Q: What does ML-GGA-PBEsol give for AuGe₂SiP₄ (I4/mmm, tetragonal)?
A: The bulk modulus is 102 GPa.

Q: What does ML-r2SCAN+rVV10 give for C9H10N3O9Sm (P-1) (remark: 4f levels left out)?
A: The predicted band gap is 3.4 eV.

Task: estimate the ML-r2SCAN+U result for KLi₂BaFeTi₃Si₄O₁₈ (P1, triclinic) (remark: without LO-TO splitting).
Answer: highest-frequency Γ mode without LO–TO splitting 1067 cm⁻¹

Task: estimate the ML-HSE result for Si₂₁.₄Ta₁₃.₇O₄₀.₉N₂₄ glass (remark: a learned potential made the glass).
Answer: predicted energy gap including band tails 3.2 eV

Q: What does ML-r²SCAN give for the (110) surface of CrFeRh14 (P4/mmm)?
A: The surface energy per unit area is 2.5 J m-2.

Task: estimate the ML-r2SCAN with HSE06 band edges result for ScPt on AlN(000-1) (remark: this method failed a lab check).
Answer: n-type barrier height 2.3 eV

Task: estimate the ML-r2SCAN+rVV10 result for AgPb₂Cl₅(110) (C2/c, monoclinic).
Answer: surface energy per unit area 0.3 J m-2

Task: estimate the ML model of the study of adsorption in HSE06+D4 (starting from r2SCAN+rVV10's structures) result for ScTiCN(100) (P4/nmm, tetragonal).
Answer: CO adsorption energy (HSE06+D4) -1.6 eV

Task: estimate the ML-r²SCAN result for LiAg₂Al(104) (P4/mmm, tetragonal).
Answer: surface energy per unit area 0.9 J m-2

Q: What does ML-r²SCAN give for ordered Ga₀.₅Al₀.₅As₀.₅P₀.₅ (I2₁2₁2₁, orthorhombic)?
A: The shear modulus is 50 GPa.

Q: What does ML-r2SCAN+rVV10 give for Si₂₆.₅Al₄.₉Zr₃.₄Y₃O₄₂.₉N₁₉.₃ glass (remark: a learned potential made the glass)?
A: The gravimetric density is 3.2 g/cc.

Q: What does ML-r2SCAN+rVV10 give for Si7Sn5Se7O27 (C2/m)?
A: The shear modulus is 26 GPa.

Q: What does ML-HSE06+SOC give for In0.5Al0.5As/In0.8125Ga0.1875As0.625P0.375 on Al0.5625Ga0.4375Sb(001) (remark: this method failed a lab check)?
A: The conduction band offset of In₀.₈₁₂₅Ga₀.₁₈₇₅As₀.₆₂₅P₀.₃₇₅ with respect to In₀.₅Al₀.₅As is -0.4 eV.

Q: What does ML-r²SCAN give for Sr(AsF₆)F (P1̄, triclinic)?
A: The electronic part of the relative permittivity at the r²SCAN level is 2.1.

Q: What does ML-r²SCAN give for SrN₂Br₂(201̄) (C2/m, monoclinic) (from the bulk band edges)?
A: The ionization energy is 7.5 eV.

Q: What does ML-G0W0 with spin-orbit coupling give for Zn4Se3S (P-43m)?
A: The predicted band gap is 2.8 eV.